Learned estimates of DFT results for possibly hypothetical materials (not calculations).

ML-r²SCAN predicts that Rh2InTe [Pmmn] has a plasmonic quality −ε1/ε2 at 633 nm of 0.2.
ML-r²SCAN gives orthorhombic GeTh [Pnma] a resistivity times mean free path along worst axis of 38 ×10⁻¹⁶ Ω m².
ML-r²SCAN predicts that monoclinic Ca2Cu3Zn2 [C2/m] has a reflectance (633 nm) of 73 %.
ML-HSEsol predicts that orthorhombic F9H6Hg2N3Zn4 [Pmn2_1] has an estimated least direct gap of 4.1 eV.